These calculated values have been blurred a little, so none is exact

Al on Hf's site next to Ta on Hf's site in m-HfO2 was studied in approximate HSE06 (remark: the host may rearrange around Al_Hf–Ta_Hf(+2)), where its transition level for +2/+1 relative to the VBM equals 0.38 eV.